About these data: all values are estimated by a machine-learned model of the named method and are neither calculated nor measured. Some random noise has been added.

For Cl on O's site next to interstitial Na in rhombohedral LaAlO3 (R-3c), the binding energy Eb (energy released on pairing) for neutral defects expected from ML-HSE06 is about 0.7 eV.
The short answer is that the ML-r2SCAN segregation energy (negative when the best interface site is more stable than a site inside the semiconductor) for one Sn atom in place of a host Si atom sitting between the Re film and the Si (001) surface (remark: an idealized interface) is -0.1 eV.
With ML-HSE06, the pairing energy (neutral defects, energy released on pairing) for Se on O's site next to interstitial N in wurtzite ZnO (P63mc) is 0.28 eV.
Evaluating the interface segregation energy (referenced to the dopant inside the semiconductor, negative if the best interface site attracts it) for one Fe atom in an interstitial position at the interface of VRh3 on Si (111) (remark: an idealized interface) with ML-r2SCAN gives about -2.0 eV.
If ML-r2SCAN is used for the HfGe2 (C49)/Si (001) heterointerface hosting substitutional Sn on the Si site (remark: an idealized interface), the resulting bulk-to-interface segregation energy is about -0.4 eV.
Note on a pair made of a manganese interstitial defect and a hydrogen interstitial defect (Mn_i–H_i) in monoclinic hafnium dioxide (P21/c, no. 14): pair binding energy (energy cost of separating the pair) for neutral defects with ML-HSE06 is 1.52 eV.
When Au (111) bonded to BaO (001) with an amount of B equivalent to 0.60 ML in between (remark: not checked against measurements) is treated with ML-r2SCAN, the work of separation after relaxation is about 1.65 J/m2.
Within ML-HSE06, the binding energy (drop in energy from two distant neutral defects to one neutral pair) for a single Bi atom replacing Mo as a nearest neighbour of B at a site normally held by Mo in 1L-MoSe2 comes to 1.63 eV.
The work of separation that ML-r2SCAN assigns to Pt (001) bonded to PtCoO2 (01-12) with 0.56 ML of O in between (remark: not checked against measurements) is 2.0 J/m2.
For a substitutional Be atom sitting between the Pt2Sn3 (relaxed from COD 1522860) film and the Si (001) surface (remark: an idealized interface), we find the ML-r2SCAN interface segregation energy to be -1.8 eV.
